* Al0.125Ga0.875N/In0.375Al0.625N on Al0.1875Ga0.8125N(10−10): ML-HSE06+SOC (remark: this method failed a lab check) VBM of Al0.125Ga0.875N relative to In0.375Al0.625N -0.11 eV
* Si0.90625Sn0.09375/Si0.0625Ge0.9375 on Ge(110): ML-HSE06+SOC (remark: this method failed a lab check) VBM of Si0.90625Sn0.09375 relative to Si0.0625Ge0.9375 -0.40 eV
* junction between GaAsP (56.25% P) and Al0.75Ga0.25As0.375P0.625 on a (110) CdS substrate: ML-HSE06+SOC (remark: this method failed a lab check) VBM of GaAs0.4375P0.5625 relative to Al0.75Ga0.25As0.375P0.625 0.41 eV
* junction between Ge and Hg0.0625Zn0.5Cd0.4375S on a (001) GaAs substrate: ML-HSE06+SOC (remark: this method failed a lab check) VBM of Ge relative to Hg0.0625Zn0.5Cd0.4375S 1.91 eV
* junction between GaAs and In0.3125Al0.125Ga0.5625As0.625P0.375 on a (001) GaAs substrate: ML-HSE06+SOC (remark: this method failed a lab check) VBM of GaAs relative to In0.3125Al0.125Ga0.5625As0.625P0.375 0.16 eV
* junction between CdS and CdS0.25Se0.6875Te0.0625 on a (110) ZnSe0.5Te0.5 substrate: ML-HSE06+SOC (remark: this method failed a lab check) VBM of CdS relative to CdS0.25Se0.6875Te0.0625 -0.72 eV
* In0.25Al0.75As/Al0.875Ga0.125As on GaAs(001): ML-HSE06+SOC (remark: this method failed a lab check) VBM of In0.25Al0.75As relative to Al0.875Ga0.125As 0.18 eV
* junction between Cd0.5Mg0.5S0.6875Te0.3125 and GaAsSb (56.25% Sb) on a (110) InP substrate: ML-HSE06+SOC (remark: this method failed a lab check) VBM of Cd0.5Mg0.5S0.6875Te0.3125 relative to GaAs0.4375Sb0.5625 -1.32 eV
* junction between GaN and In0.25Al0.5625Ga0.1875N on a (0001) AlN substrate: ML-HSE06+SOC (remark: this method failed a lab check) VBM of GaN relative to In0.25Al0.5625Ga0.1875N 0.05 eV
* junction between AlSb and Ge on a (001) InP substrate: ML-HSE06+SOC (remark: this method failed a lab check) VBM of AlSb relative to Ge -0.31 eV
* junction between Al0.75Ga0.25As0.8125P0.1875 and AlGaAs (31.25% Al) on a (001) GaAs substrate: ML-HSE06+SOC (remark: this method failed a lab check) VBM of Al0.75Ga0.25As0.8125P0.1875 relative to Al0.3125Ga0.6875As -0.33 eV
* junction between InGaP (18.75% In) and InP on a (001) In0.375Ga0.625As substrate: ML-HSE06+SOC (remark: this method failed a lab check) VBM of In0.1875Ga0.8125P relative to InP 0.22 eV